At the ML-r²SCAN with HSE06's shift level, amorphous aluminum boron oxide (Al₀.₉₆B₀.₀₄O₁.₅) (remark: a learned potential made the glass; this method failed a lab check) shows a predicted optical band gap (Tauc) of 5.59 eV.